The ML-estimated band gap exhibited by Gd0.06Sm0.94FeO3 is 2.03 electronvolts.
In addition, the ML-estimated bulk modulus of Ca5Bi3 is 41 GPa.